# Estimates from a network trained on simulations for materials that may not exist

We ran ML-r2SCAN on La3AgGa2 [P4/mmm] and found that its ωp is 3.27 eV.